Estimates for ideal, clean interfaces

compound & method & remark & work of separation [J/m²] \\
\hline
Ga$_2$Te$_5$ (100) (I4/m)/RbYS$_2$ (0001) (R-3m) interface & ML-r²SCAN+rVV10 & - & 0.29 \\
Al3Sc(111) on B-ended ScB2(0001) (aluminium diboride structure) & ML-r²SCAN+rVV10 & this method has passed no lab check, and failed one on pairs that react & 4.13 \\
ThRh$_3$ (111) (Pm-3m)/ThN (111) (Fm-3m) interface & ML-r²SCAN+rVV10 & - & 3.9 \\
GeO$_2$ (10-10) (P3$_1$21)/CaPtF$_6$ (01-12) (R-3) interface & ML-r²SCAN+rVV10 & - & 1.49 \\
Cu (001) in contact with Ti-ended Ti$_2$AlN (0001) (211 MAX structure) & ML-r²SCAN+rVV10 & this method has passed no lab check, and failed one on pairs that react & 4.64 \\
Be (0001) in contact with TiSi (001) (FeB structure) & ML-r²SCAN+rVV10 & this method has passed no lab check, and failed one on pairs that react & 2.46 \\
HoHg (100) (Pm-3m)/Bi$_2$Ru$_2$O$_7$ (111) (Fd-3m) interface & ML-r²SCAN+rVV10 & - & 4.99 \\
P63/mmc Nb2GaC(0001) on P63/mmc Zr2InN(0001) & ML-r²SCAN+rVV10 & - & 4.29 \\
Au (111) in contact with Y-ended YB$_2$ (11−21) (aluminium diboride structure) & ML-r²SCAN+rVV10 & this method has passed no lab check, and failed one on pairs that react & 2.63 \\
ThP (100) (Fm-3m)/CdSiAs$_2$ (110) (I-42d) interface & ML-r²SCAN+rVV10 & this method failed a lab check: work of separation & 1.19 \\
FeCo (110) (Pm-3m)/SnO$_2$ (100) (P4$_2$/mnm) interface & ML-r²SCAN+rVV10 & this method failed a lab check: work of separation & 2.73 \\
MgAu (111) (Pm-3m)/RbLuS$_2$ (10-14) (R-3m) interface & ML-r²SCAN+rVV10 & this method failed a lab check: work of separation & 0.75 \\